Machine-learning estimates, not calculations

According to surrogate HSE06, a complex of hafnium-site scandium and oxygen-site nitrogen in baddeleyite-type HfO₂ has a binding energy (neutral defects, isolated defects minus complex) of 1.64 eV.